Please note that all values here are machine-learned estimates of the indicated method's results, not actual calculations or measurements. Some random noise has been added.

As for a layer of AgMg(110) on a substrate of rhombohedral MoB2-type MoB2(10-14) with an amount of N equivalent to 1 ML sandwiched between them (remark: this method has passed no lab check, and failed one on pairs that react), the relaxed work of adhesion with ML-r2SCAN+rVV10 comes out at 2.7 J/m2.
We report the ML-HSE06 neutral binding energy (referenced to the two isolated neutral defects, positive if pairing is favoured) for the nearest-neighbour pair of Ba on the Al sublattice and a single Li interstitial in rhombohedral LaAlO3 as 4.73 eV.
ML-HSE06 | an extra Ag atom between lattice sites bound to a complex of one vacancy and one B on adjoining lattice sites in Ge (remark: all defects neutral) | binding energy of the added interstitial | 4.0 eV
Our ML-r2SCAN estimate of the segregation energy (energy change on moving the dopant from inside the semiconductor to its most stable interface site) for the K/SiGe(110) interface with an interstitial Ti atom (remark: an idealized interface) is about -1.9 eV.
